Properties predicted by machine learning for possibly hypothetical materials.

PrGdO₃ in Pnma, no. 62, Ge replacing Gd, in the growth that favours it most by ML-r²SCAN with HSE06 band edges (remark: further charges may be stable) => defect formation energy with E_F halfway between the VBM and CBM 1.44 eV
Mg₁₄GeO₁₃ in R-3m, no. 166 by ML-r2SCAN => ΔE_f -2.74 eV per atom
BeGa2SiN4 in Pc by ML-r2SCAN (remark: without LO-TO splitting) => ω_max(Γ) 869 cm⁻¹
amorphous Hf90Al8Ti2 oxide by ML-r²SCAN+rVV10 (remark: a learned potential made the glass) => formation energy -3.70 eV per atom
RbNbThS3 in P21/m by ML-r²SCAN+rVV10 => predicted band-gap energy 0.00 eV
weberite-type Ho₃TaO₇ by ML-r2SCAN => optical permittivity ε_opt 4.19
NbIr(101)/AlGaN₂(010) [wurtzite (10-10)] Schottky contact by ML-r²SCAN+rVV10 with HSE06 band edges (remark: this method failed a lab check) => Schottky barrier to the conduction band 1.94 eV
Li2CrVO4 in P2/m by ML-r²SCAN+U (remark: without LO-TO splitting) => ω_max(Γ) 641 cm⁻¹
LiMgZnCoTc2O8 in P43 by ML-HSE06 => predicted band-gap energy 3.05 eV
CsRb2La3Rh6O18 in Pmn21 by ML-r2SCAN => ΔE_f -1.77 eV per atom
Am₃Al₃Sb₂O₁₄ in C2/m, no. 12 by ML-r2SCAN => ΔE_f -2.82 eV per atom
Al₂Te₂Se in Cmc2₁, no. 36, (110) surface plane, from the bulk band edges by ML-r2SCAN => valence band maximum below the vacuum level 5.84 eV